* CuCo2Se3 (P2/m): ML-HSE estimated band-gap energy 0.0 eV
* (111)-oriented LaIrAs2 surface (Cmcm): an ML model of the study of adsorption in HSE06+D4 (starting from r2SCAN's structures) O* adsorption energy ΔE_ads (hybrid DFT, HSE06+D4) -0.3 eV
* Re (0001) on PbF2 (111) (fluorite type): ML-r2SCAN+rVV10 with HSE06 band edges Schottky barrier height for electrons 2.3 eV
* MoSSe monolayer (Se side down)/NbN (100) interface: ML-r2SCAN+rVV10 with HSE06 band edges (remark: this method failed a lab check) Schottky barrier height for electrons 0.4 eV
* GeS2 (P42/nmc): ML-r²SCAN ε∞ (r2SCAN) 5.7
* La4Rh3 on an In2AsP (110) substrate: ML-r²SCAN energy per unit interface area -1.4 J m⁻²
* La3Cr3Ga8Se11S6 (Pmmn): ML-r²SCAN E_form -1.1 eV/atom
* KSb0.75Ta0.25O3/LaScO3 heterojunction, (001) orientation, at the in-plane lattice constant of Ba0.5Sr0.5Sn0.5Ge0.5O3: an ML model of a dielectric-dependent hybrid with spin–orbit coupling (remark: this method failed a lab check) valence band offset (KTa0.25Sb0.75O3 relative to LaScO3) -0.6 eV
* body-centered cubic W (100) contact to SnSe (100) [Pnma]: ML-r2SCAN+rVV10 with HSE06 band edges (remark: this method failed a lab check) Schottky barrier height for electrons 0.0 eV
* Ba0.5Ca0.5HfO3/KTa0.75Nb0.25O3 on Sr0.5Pb0.5HfO3(001): an ML model of a dielectric-dependent hybrid with spin–orbit coupling (remark: this method failed a lab check) conduction band offset (KTa0.75Nb0.25O3 relative to Ba0.5Ca0.5HfO3) -2.3 eV
* (111)-oriented K2Sr2UO6 surface (C2/m): an ML model of the study of adsorption in HSE06 (starting from r2SCAN's structures) adsorption energy E_ads of CO calculated with the HSE06 hybrid functional -0.5 eV
* TiS2 (R-3m), Sc_Ti, at the allowed chemical potentials that minimize its formation energy: ML-r2SCAN+rVV10 with HSE06 band edges (remark: further charges may be stable) defect formation energy with EF halfway between the VBM and CBM 0.6 eV
* amorphous In-Zn-Hf-O (cation ratio In:Zn:Hf = 54:38:8): ML-r2SCAN+rVV10 (remark: a learned potential made the glass) elastic modulus (E) 107 GPa
* Sr2ZnBiSb (Cmc21): ML-r2SCAN+rVV10 bulk modulus B0 36 GPa
* Mg2AlAsN4 (Pmn21), interstitial Mg (Mg_i) diffusion, ion charge: 2, path: the easiest: ML-r2SCAN on a learned potential's paths Em 0.7 eV
* (01-11)-oriented CaMnBeAs2 surface (P3m1): ML-r²SCAN specific surface energy 0.6 J m⁻²
* LiMgBSe3 (Pnma): ML-HSEsol (remark: without LO-TO splitting) top zone-centre optical mode 775 cm-1
* Co5RuAl6 (Cmmm): ML-GGA-PBEsol electron-phonon resistivity at 300 K 6 uOhm cm
* Ca (001) on TaB (101) (CrB type): ML-r2SCAN+rVV10 (remark: this method failed a lab check) work of separation 2.1 J m⁻²
* YTaO4 (P2/c), T = 300 K: ML-r²SCAN κL (isotopically pure) 7 W/(m K)
* LaNd3Sc4O16 (P21): ML-r2SCAN+rVV10 (remark: 4f levels left out) estimated band-gap energy 3.7 eV
* Mn2V3Cr4Co4Rh3 (Cm): ML-r²SCAN bulk modulus B0 164 GPa
* CuZn (110) on BeO (11−20) (wurtzite type): ML-r2SCAN+rVV10 (remark: this method failed a lab check) work of separation 0.5 J m⁻²
* Tc4Os4CN (P-6m2): ML-r²SCAN bulk modulus B0 367 GPa
* nickel-iron-phosphorus glass (63 at.% Ni, 25 at.% Fe and 12 at.% P): ML-r²SCAN (remark: a learned potential made the glass) energy of formation ΔEf -0.1 eV/atom
* Ra5Ga8O21 (C2/c), vacancy-mediated Ra self-diffusion, ion charge: 2, path: the easiest: ML-HSE06 on a learned potential's paths Em 1.4 eV
* AgSb15Si16Te48 (R3): ML-r2SCAN+rVV10 shear elastic modulus 15 GPa
* C14H15ClN2OPd (P21/c): ML-r2SCAN+rVV10 hole effective mass 12 mₑ
* LiBr (100)/Mg3NF3 (100) heterostructure: ML-r2SCAN+rVV10 with HSE06 band edges valence band offset (LiBr relative to Mg3NF3) -0.1 eV
* F-43m ZnSe(110) on Pn-3m Cu2O(111), fit 2: ML-r2SCAN+rVV10 (remark: this method failed a lab check) work of separation 0.9 J m⁻²
* amorphous germanium-arsenic-antimony-selenium-sulfur (30 at.% Ge, 4 at.% As, 11 at.% Sb, 21 at.% Se and 34 at.% S): an ML model of a learned potential specific mass 3.9 g/cm^3
* Cu2FeInSe4 (I-42m): ML-r²SCAN hole effective mass 1.0 mₑ